Estimates, from a fitted model

ML-estimated highest Γ-point phonon frequency [meV]:
Ba3NbCoO7 = 92.5
CdH4FeO2F5 = 259
Zr2Rb5F13 = 68.6
GaP0.87Sb0.13 = 46.7
InH6BrO4 = 418
Sr6Ti2PbC2O16 = 162
Na4GeTe4 = 30.6
ZrP12 = 65.5
Rb(MnSe)2 = 29.7
Cu3SnClO3 = 78.3
Ta3Ga2C = 75.9
NaVH2Br2O9 = 216
Ba2Cd0.2Mg0.8MoO6 = 98.4
Sr2Fe0.1Ga0.9Cu0.91O6 = 85.1
Eu0.83Co2.17F4 = 59.4
SnHg2 = 12.5
Rb3TaO4.8Se3.2 = 89.4
ErGaO3 = 86.0
Cu0.33Co2.67O4 = 84.8
MnMoF6 = 76.7
CaICl = 30.4
RhB2 = 104
Ag2CuI4 = 20.6
TiB12 = 132
KN2Pd = 160
ZnSiS3 = 73.2
CuNiBi4O8 = 80.5
Y2Pb2O7 = 84.4
Cs3Ba4Zn3H17 = 168
C2/m Sr2As0.15V1.85O7 = 117
NaCdCO3F = 190
ZrS2O12Cs8 = 127